According to ML-r2SCAN meta-GGA, MgRu<sub>3</sub>Au<sub>2</sub> (P4/mmm) has a solar energy absorption of an opaque layer of 31 %.
According to ML-r2SCAN meta-GGA, Ca<sub>2</sub>Cu<sub>4</sub>GeSb<sub>3</sub> (P-4m2) has a volume of 20 Å^3/atom.